ML-r²SCAN predicts that the (11-20) surface of BaPtS3 [P63cm] has an ionization potential of 4.3 eV.

ML-r²SCAN predicts that Zn3CdAl8O16 (001) [P-4m2, no. 115] has an ionization potential of 5.6 eV.

ML-r²SCAN+rVV10 predicts that CaFeOS (10-10) [P63mc, no. 186] has an ionization potential of 4.0 eV.

ML-r²SCAN predicts that Mg6Cd2NiO9 (10-16) [P-3m1, no. 164] has an ionization potential of 4.5 eV.

ML-r²SCAN+rVV10 predicts that the (111) surface of Li2CoI4 [P2/m] has an ionization potential of 6.0 eV.

ML-r²SCAN+U+rVV10 gives SrTiO4 (103) [Imma, no. 74] an ionization potential of 5.6 eV.

ML-r²SCAN predicts that RaSrO2 (100) [I41/amd, no. 141] has an ionization potential of 3.1 eV.

ML-r²SCAN+rVV10 predicts that ZrP2Se6 (02-21) [R3, no. 146] has an ionization potential of 5.9 eV.

ML-r²SCAN+rVV10 predicts that the (100) surface of CdGa2O4 [Pnma] has an ionization potential of 5.7 eV.

ML-r²SCAN predicts that SrCeO3 (010) [Pna21, no. 33] has an ionization potential of 4.8 eV.

ML-r²SCAN predicts that NbScO4 (010) [Pnna, no. 52] has an ionization potential of 7.3 eV.

ML-r²SCAN+U predicts that K3SbO3 (210) [P213, no. 198] has an ionization potential of 3.4 eV.

ML-r²SCAN gives the (10-10) surface of ScGaTe3 [P61] an ionization potential of 5.4 eV.

ML-r²SCAN predicts that Zn2ZrO4 (010) [Pbam, no. 55] has an ionization potential of 6.5 eV.

ML-r²SCAN predicts that Ba7SrMn4O12 (100) [Pm, no. 6] has an ionization potential of 2.1 eV.

ML-r²SCAN gives CsBaGdWO6 (11-20) [R-3m, no. 166] an ionization potential of 5.3 eV.